Predictions of a model fitted to DFT (not simulated directly):

When Ba2PrInSe5 (110) in Cmc2_1 is calculated with ML-r2SCAN+rVV10, the surface energy γ is 0.65 J m-2.
When Hf3TaSb2C3 (0001) in R-3m is calculated with ML-r2SCAN meta-GGA, the surface energy γ is 0.06 J m-2.
We ran ML-r2SCAN meta-GGA on ZrZnGa5Rh6Au (201) in C2/m and found that its surface energy γ is 1.51 J m-2.
When the (103) surface of Mn2RhS4 in Imma is calculated with ML-r2SCAN meta-GGA, the surface energy γ is 0.74 J m-2.